These calculated values have been blurred a little, so none is exact

| Crystal | Symmetry | Case | Method | Remark | Result |
|---|---|---|---|---|---|
| β-gallium(III) oxide | - | $\mathrm{Li_{i}}$ diffusion, +1 charge state | approximate r2SCAN | - | migration barrier along [0 1 0] 0.63 eV |
| hafnon (hafnium silicate) | - | $\mathrm{Ti_{Hf}}$-$\mathrm{Al_{Si}}$ associate | approximate HSE06 | - | pairing energy for Fermi level at the conduction band minimum (isolated defects minus complex) -0.72 eV |
| 4H-silicon carbide | - | $\mathrm{P_{C}}$-$\mathrm{Be_{Si}}$ associate | approximate HSE06 | - | pairing energy for ($\mathrm{Be_{Si}}$–$\mathrm{P_{C}}$)$^{+}$ from $\mathrm{Be_{Si}}^{0}$ + $\mathrm{P_{C}}^{+}$ (isolated defects minus complex) 1.37 eV |
| alpha-Al2O3 | R-3c | interstitial H next to interstitial H | approximate HSE06 | a lower state of H_i–H_i(+3) may be missing | pairing energy for Fermi level at the valence band maximum (isolated defects minus complex) 0.55 eV |
| 2H-molybdenum disulphide | - | $\mathrm{P_{S}}$-$\mathrm{Nb_{Mo}}$ associate | approximate HSE06 | - | (0/−) CTL below the CBM 1.23 eV |
| cubic gallium arsenide | - | $\mathrm{Si_{As}}$-$\mathrm{Mg_{Ga}}$ associate | approximate HSE06 | - | (−/2−) CTL above the VBM 0.68 eV |
| monoclinic hafnia | - | $\mathrm{Zr_{Hf}}$-$\mathrm{Mg_{Hf}}$ associate | approximate HSE06 | - | pairing energy for neutral defects (isolated defects minus complex) 0.2 eV |
| wurtzite AlN | P63mc | C on N's site next to Ti on Al's site | approximate HSE06 | C_N–Ti_Al(+4) may not be converged | (4+/+) CTL above the VBM 0.02 eV |
| beta-silicon nitride | P6$_3$/m, hexagonal | $\mathrm{O_{N}}$-$\mathrm{C_{Si}}$ associate | approximate HSE06 | some electrons of C_Si–O_N(-3) may be the host's own; C_Si–O_N(-7) can rearrange into a lower defect; the host may rearrange around C_Si–O_N(-7); C_Si–O_N(-7) may not be converged; some electrons of C_Si–O_N(-7) may be the host's own | (3−/7−) CTL above the VBM 5.43 eV |
| tetragonal germania | - | $\mathrm{V_{O}}$-$\mathrm{N_{O}}$ associate | approximate HSE06 | - | pairing energy for ($\mathrm{N_{O}}$–$\mathrm{V_{O}}$)$^{2+}$ from $\mathrm{N_{O}}^{0}$ + $\mathrm{V_{O}}^{2+}$ (isolated defects minus complex) 0.21 eV |
| ZnS | F-43m | H migration by the interstitial mechanism, zinc-blende, charge +1 | approximate HSE06 | - | migration barrier for 3D percolation 1.35 eV |
| bixbyite yttria | - | vacancy-mediated Cl diffusion on the O sublattice, +1 charge state | approximate HSE06 | At the highest saddle the closed shell isn't the lowest electronic state; If the spin changes on the way, to 2 unpaired electrons, the barrier in r2SCAN could be as low as 2.29 eV | migration barrier for 3D percolation 2.69 eV |
| diamond cubic silicon | Fd$\bar{3}$m, cubic | $\mathrm{Fe_{i}}$-$\mathrm{Al_{Si}}$ associate | approximate HSE06 | - | pairing energy for neutral defects (isolated defects minus complex) 1.38 eV |
| InGaZnO4 | P2/m | Si on Ga's site next to a vacancy of In, an ordered alloy | approximate HSE06 | Si_Ga–v_In can rearrange into a lower defect | (−/2−) CTL above the VBM 1.38 eV |
| wurtzite gallium nitride | P6$_3$mc, hexagonal | $\mathrm{F_{i}}$-$\mathrm{S_{N}}$ associate | approximate HSE06 | the host may rearrange around S_N–F_i(+2) | (2+/0) CTL above the VBM 0.28 eV |
| low quartz (silica) | - | $\mathrm{N_{O}}$-$\mathrm{B_{Si}}$ associate | approximate HSE06 | B_Si–N_O(+2) has rearranged away from the named sites; the host may rearrange around B_Si–N_O(+2) | pairing energy for ($\mathrm{B_{Si}}$–$\mathrm{N_{O}}$)$^{2+}$ from $\mathrm{B_{Si}}^{+}$ + $\mathrm{N_{O}}^{+}$ (isolated defects minus complex) 3.12 eV |
| Si2N2O | Cmc21 | vacancy of O next to a vacancy of Si | approximate HSE06 | v_Si can rearrange into a lower defect | pairing energy for ($\mathrm{V_{O}}$–$\mathrm{V_{Si}}$)$^{-}$ from $\mathrm{V_{O}}^{0}$ + $\mathrm{V_{Si}}^{-}$ (isolated defects minus complex) 3.58 eV |
| monoclinic ZrO2 | P21/c | Cl on O's site next to Si on Zr's site | approximate HSE06 | - | pairing energy for ($\mathrm{Cl_{O}}$–$\mathrm{Si_{Zr}}$)$^{+}$ from $\mathrm{Cl_{O}}^{+}$ + $\mathrm{Si_{Zr}}^{0}$ (isolated defects minus complex) 1.79 eV |
| zinc-blende cadmium telluride | - | $\mathrm{P_{Te}}$-$\mathrm{P_{Te}}$ associate | approximate HSE06 | a lower state of P_Te–P_Te(+1) may be missing | (+/2−) CTL above the VBM 0.28 eV |
| bixbyite indium(III) oxide | - | $\mathrm{Mo_{In}}$-$\mathrm{Mg_{In}}$ associate | approximate HSE06 | - | pairing energy for ($\mathrm{Mg_{In}}$–$\mathrm{Mo_{In}}$)$^{+}$ from $\mathrm{Mg_{In}}^{-}$ + $\mathrm{Mo_{In}}^{2+}$ (isolated defects minus complex) 0.99 eV |
| wurtzite zinc oxide | - | vacancy-mediated S diffusion on the O sublattice, neutral | approximate r2SCAN | In r2SCAN, at the highest saddle, a mostly filled level lies 0.18 eV above the host's conduction edge, so with that method's gap the defect may not hold this charge there | E$_m$ in the (0 0 1) plane 2.64 eV |
| alpha-tin monoxide | - | $\mathrm{H_{i}}$-$\mathrm{N_{O}}$ associate | approximate HSE06 | - | pairing energy for ($\mathrm{N_{O}}$–$\mathrm{H_{i}}$)$^{0}$ from $\mathrm{N_{O}}^{-}$ + $\mathrm{H_{i}}^{+}$ (isolated defects minus complex) 1.01 eV |
| cubic scandia | Ia$\bar{3}$, cubic | $\mathrm{N_{O}}$-$\mathrm{Al_{Sc}}$ associate | approximate HSE06 | the host may rearrange around Al_Sc–N_O(+3) | pairing energy for ($\mathrm{Al_{Sc}}$–$\mathrm{N_{O}}$)$^{3+}$ from $\mathrm{Al_{Sc}}^{0}$ + $\mathrm{N_{O}}^{3+}$ (isolated defects minus complex) 1.05 eV |
| zinc-blende gallium phosphide | F$\bar{4}$3m, cubic | $\mathrm{Mg_{Ga}}$-$\mathrm{Mg_{Ga}}$ associate | approximate HSE06 | - | pairing energy for ($\mathrm{Mg_{Ga}}$–$\mathrm{Mg_{Ga}}$)$^{2-}$ from $\mathrm{Mg_{Ga}}^{-}$ + $\mathrm{Mg_{Ga}}^{-}$ (isolated defects minus complex) -0.45 eV |
| ordered Hf$_{0.5}$Zr$_{0.5}$O$_2$ | Pc, monoclinic | $\mathrm{H_{i}}$-$\mathrm{V_{O}}$ associate, an ordered alloy | approximate HSE06 | - | pairing energy for ($\mathrm{V_{O}}$–$\mathrm{H_{i}}$)$^{-}$ from $\mathrm{V_{O}}^{0}$ + $\mathrm{H_{i}}^{-}$ (isolated defects minus complex) 1.03 eV |
| LaAlO3 | R-3c | K migration by the interstitial mechanism, rhombohedral, charge +1 | approximate r2SCAN | - | migration barrier for 3D percolation 1.19 eV |
| rock-salt magnesium oxide | - | $\mathrm{Sc_{Mg}}$-$\mathrm{Al_{Mg}}$ associate | approximate HSE06 | - | (2+/+) CTL above the VBM 5.82 eV |